{"compound": "RaZnV2O7", "space_group": "P-1", "system": "(001) surface, from the bulk band edges", "method": "ML-HSE06 hybrid DFT", "VBM depth below vacuum [eV]": 7.51}
{"compound": "(20-1) Sr2Mn2As2O surface", "space_group": "C2/m, monoclinic", "system": "from the bulk band edges", "method": "ML-r2SCAN meta-GGA", "VBM depth below vacuum [eV]": 3.70}
{"compound": "CaMoF5", "space_group": "C2/c", "system": "(130) surface, from the bulk band edges", "method": "ML-r2SCAN+U", "VBM depth below vacuum [eV]": 6.18}
{"compound": "(010) iron mononitride surface", "space_group": "Pc, monoclinic", "system": "from the bulk band edges", "method": "ML-r2SCAN meta-GGA", "VBM depth below vacuum [eV]": 4.76}
{"compound": "MgRaBa2O4", "space_group": "I-42m", "system": "(102) surface, from the bulk band edges", "method": "ML-HSE06 hybrid DFT", "VBM depth below vacuum [eV]": 3.93}
{"compound": "CdV2O6", "space_group": "C2/m", "system": "(201) surface, from the bulk band edges", "method": "ML-r2SCAN meta-GGA", "VBM depth below vacuum [eV]": 8.08}
{"compound": "Ca5FeO6", "space_group": "C2/m", "system": "(131) surface, from the bulk band edges", "method": "ML-HSE06 hybrid DFT", "VBM depth below vacuum [eV]": 3.75}
{"compound": "(110) BeSiAs2 surface", "space_group": "P-42c, tetragonal", "system": "from the bulk band edges", "method": "ML-HSE06 hybrid DFT", "VBM depth below vacuum [eV]": 5.49}
{"compound": "(10-10) Ra3MgTa2O9 surface", "space_group": "P-6, hexagonal", "system": "from the bulk band edges", "method": "ML-HSE06 hybrid DFT", "VBM depth below vacuum [eV]": 5.26}
{"compound": "(111) Sr5CuO6 surface", "space_group": "C2/m, monoclinic", "system": "from the bulk band edges", "method": "ML-r2SCAN meta-GGA", "VBM depth below vacuum [eV]": 3.06}
{"compound": "(11-20) Mg5SeS4 surface", "space_group": "R3m, rhombohedral", "system": "from the bulk band edges", "method": "ML-r2SCAN meta-GGA", "VBM depth below vacuum [eV]": 6.21}
{"compound": "(210) PtSnTe surface", "space_group": "P2_13, cubic", "system": "from the bulk band edges", "method": "ML-r2SCAN meta-GGA", "VBM depth below vacuum [eV]": 4.80}
{"compound": "(113) Be4Te3Se surface", "space_group": "P-4m2, tetragonal", "system": "from the bulk band edges", "method": "ML-r2SCAN+rVV10", "VBM depth below vacuum [eV]": 5.50}
{"compound": "(010) C4H7NO6P2S2 surface", "space_group": "P-1, triclinic", "system": "from the bulk band edges", "method": "ML-r2SCAN meta-GGA", "VBM depth below vacuum [eV]": 6.07}
{"compound": "(10-1) calcium pyrovanadate surface", "space_group": "P2_1, monoclinic", "system": "from the bulk band edges", "method": "ML-r2SCAN meta-GGA", "VBM depth below vacuum [eV]": 7.57}
{"compound": "(001) Sr3FeSmO6 surface", "space_group": "C2/c, monoclinic", "system": "from the bulk band edges", "method": "ML-HSE06 hybrid DFT", "remark": "4f levels left out", "VBM depth below vacuum [eV]": 5.23}
{"compound": "(10-10) Al2(MoS3)3 surface", "space_group": "P6_3/m, hexagonal", "system": "from the bulk band edges", "method": "ML-HSE06 hybrid DFT", "VBM depth below vacuum [eV]": 5.76}
{"compound": "(111) Be5CdS6 surface", "space_group": "C2/m, monoclinic", "system": "from the bulk band edges", "method": "ML-r2SCAN meta-GGA", "VBM depth below vacuum [eV]": 6.04}
{"compound": "(111) CeP2O7 surface", "space_group": "Pa-3, cubic", "system": "from the bulk band edges", "method": "ML-r2SCAN meta-GGA", "VBM depth below vacuum [eV]": 8.88}
{"compound": "GaGeF5", "space_group": "Immm", "system": "(130) surface, from the bulk band edges", "method": "ML-r2SCAN meta-GGA", "VBM depth below vacuum [eV]": 7.37}
{"compound": "(20-21) barium manganese arsenide surface", "space_group": "P-3m1, trigonal", "system": "from the bulk band edges", "method": "ML-HSE06 hybrid DFT", "VBM depth below vacuum [eV]": 3.68}
{"compound": "(081) Mg4RhTaO8 surface", "space_group": "Cmmm, orthorhombic", "system": "from the bulk band edges", "method": "ML-r2SCAN meta-GGA", "VBM depth below vacuum [eV]": 5.20}
{"compound": "(11-20) zinc orthoarsenate surface", "space_group": "R3, rhombohedral", "system": "from the bulk band edges", "method": "ML-r2SCAN meta-GGA", "VBM depth below vacuum [eV]": 8.45}
{"compound": "Zn3WN4", "space_group": "Pmn21", "system": "(010) surface, from the bulk band edges", "method": "ML-r2SCAN meta-GGA", "VBM depth below vacuum [eV]": 5.75}